{"compound": "MgZn3Se4", "space_group": "I-42m", "method": "ML-r2SCAN", "elastic shear modulus [GPa]": 25.6}
{"compound": "P₂TeS₆", "space_group": "R3, rhombohedral", "method": "ML-r2SCAN+rVV10", "elastic shear modulus [GPa]": 12.4}
{"compound": "Rh₇Pd₁₄In₃", "space_group": "Fm-3m, cubic", "method": "ML-r2SCAN", "elastic shear modulus [GPa]": 63}
{"compound": "Ga₅RhSc", "space_group": "C2/m, monoclinic", "method": "ML-r2SCAN", "elastic shear modulus [GPa]": 47.8}
{"compound": "Mg3AsSe2Te2", "space_group": "Pmn21", "method": "ML-r2SCAN", "elastic shear modulus [GPa]": 12.5}
{"compound": "Rh₃Pt₂Ru₆Ga₈Sc", "space_group": "P4/nmm, tetragonal", "method": "ML-r2SCAN", "elastic shear modulus [GPa]": 94}
{"compound": "Al12In12Sb2As11P11", "space_group": "Amm2", "method": "ML-r2SCAN+rVV10", "elastic shear modulus [GPa]": 36.4}
{"compound": "NaIn2Ge3SbSe11", "space_group": "P1", "method": "ML-r2SCAN+rVV10", "elastic shear modulus [GPa]": 12.0}
{"compound": "TcHf₆Nd₃OF₃₅", "space_group": "Cm, monoclinic", "method": "ML-r2SCAN", "elastic shear modulus [GPa]": 30.9}
{"compound": "LiBaO", "space_group": "P4/nmm", "method": "ML-r2SCAN", "elastic shear modulus [GPa]": 16.0}
{"compound": "TiScLiO₄", "space_group": "P4₃22, tetragonal", "method": "ML-r2SCAN", "elastic shear modulus [GPa]": 66}
{"compound": "Ta2CrP", "space_group": "Ama2", "method": "ML-r2SCAN", "elastic shear modulus [GPa]": 130}
{"compound": "Sc6Nb2Cu4IrPd", "space_group": "Cmmm", "method": "ML-r2SCAN", "elastic shear modulus [GPa]": 44.3}
{"compound": "BeMgO₂", "space_group": "Cmc2₁, orthorhombic", "method": "ML-r2SCAN", "elastic shear modulus [GPa]": 84}
{"compound": "Ca₂AgNi₂V₂O₁₂Nb", "space_group": "P2₁/c, monoclinic", "method": "ML-r2SCAN+U", "elastic shear modulus [GPa]": 46.1}
{"compound": "RbBaZrTaO6", "space_group": "Cmcm", "method": "ML-r2SCAN", "elastic shear modulus [GPa]": 82}